Predictions of a model fitted to DFT (not first-principles results)

glassy Ge0.29Te0.67Se0.04; ML-r2SCAN+D3 (remark: a learned potential made the glass); energy of formation: 0.06 eV per atom
glassy Ge0.1Te0.86S0.04; ML-r2SCAN+D3 (remark: a learned potential made the glass); energy of formation: 0.09 eV per atom
glassy Al0.66Ti0.26Si0.08O1.67; ML-r2SCAN meta-GGA (remark: a learned potential made the glass); energy of formation: -3.09 eV per atom
amorphous Al54Mg24Ta22 oxide; ML-r2SCAN meta-GGA (remark: a learned potential made the glass); energy of formation: -3.04 eV per atom
glassy Ge0.2Si0.12As0.22Te0.41Se0.05; ML-r2SCAN+D3 (remark: a learned potential made the glass); energy of formation: 0.04 eV per atom
amorphous Sb25Ge20Si11Se44; ML-r2SCAN+D3 (remark: a learned potential made the glass); energy of formation: -0.13 eV per atom
glassy La0.5Y0.27Ta0.23O1.73; ML-r2SCAN meta-GGA (remark: a learned potential made the glass); energy of formation: -3.41 eV per atom
glassy SiMgOxNy (Si:Mg = 82:18, O:N = 73:27); ML-r2SCAN meta-GGA (remark: a learned potential made the glass); energy of formation: -2.33 eV per atom
glassy SiYTiOxNy (Si:Y:Ti = 65:25:10, O:N = 82:18); ML-r2SCAN meta-GGA (remark: a learned potential made the glass); energy of formation: -2.79 eV per atom
glassy La0.55Al0.24Si0.13Ti0.08O1.605; ML-r2SCAN meta-GGA (remark: a learned potential made the glass); energy of formation: -3.45 eV per atom
glassy Si0.08As0.41Te0.51; ML-r2SCAN+D3 (remark: a learned potential made the glass); energy of formation: 0.10 eV per atom
glassy Ge0.17Sb0.22Se0.61; ML-r2SCAN+D3 (remark: a learned potential made the glass); energy of formation: -0.18 eV per atom
amorphous Sb8As5Se87; ML-r2SCAN+D3 (remark: a learned potential made the glass); energy of formation: 0.05 eV per atom
amorphous Ta41As25Sc21Ti13 oxide; ML-r2SCAN meta-GGA (remark: a learned potential made the glass); energy of formation: -2.79 eV per atom
glassy Ge0.11Si0.11As0.08Se0.7; ML-r2SCAN+D3 (remark: a learned potential made the glass); energy of formation: -0.19 eV per atom
glassy Si0.52Y0.28Mg0.2O1.66; ML-r2SCAN meta-GGA (remark: a learned potential made the glass); energy of formation: -3.19 eV per atom
glassy Si0.05Te0.8S0.15; ML-r2SCAN+D3 (remark: a learned potential made the glass); energy of formation: 0.06 eV per atom
glassy SiScMgOxNy (Si:Sc:Mg = 54:38:8, O:N = 64:36); ML-r2SCAN meta-GGA (remark: a learned potential made the glass); energy of formation: -2.48 eV per atom
amorphous Sb18As3Te48S31; ML-r2SCAN+D3 (remark: a learned potential made the glass); energy of formation: -0.01 eV per atom
glassy SiTaAlOxNy (Si:Ta:Al = 62:23:15, O:N = 68:32); ML-r2SCAN meta-GGA (remark: a learned potential made the glass); energy of formation: -2.24 eV per atom
glassy SiMgOxNy (Si:Mg = 76:24, O:N = 82:18); ML-r2SCAN meta-GGA (remark: a learned potential made the glass); energy of formation: -2.53 eV per atom
glassy Ge0.5Sb0.08Te0.42; ML-r2SCAN+D3 (remark: a learned potential made the glass); energy of formation: 0.06 eV per atom
glassy Si0.26As0.06Sb0.15Se0.53; ML-r2SCAN+D3 (remark: a learned potential made the glass); energy of formation: -0.23 eV per atom
amorphous As73Mg15Ti12 oxide; ML-r2SCAN meta-GGA (remark: a learned potential made the glass); energy of formation: -2.14 eV per atom